ML-r2SCAN+rVV10 with HSE06 band edges gives HfSiO₄(100) contacted by Na(110) (remark: this method failed a lab check) a Schottky barrier Φ_p of 5.7 eV. ML-r2SCAN predicts that CaY3Se4 (space group P21) has a longitudinal sound velocity of 4.9 km/s. ML-r2SCAN gives YHfZr2Rh4 (space group P2/m) a Debye temperature θ_D of 279 K. ML-r2SCAN+rVV10 gives tetrafluorosilane (SiF₄) (space group C2/c) a bulk/shear modulus ratio of 1.6.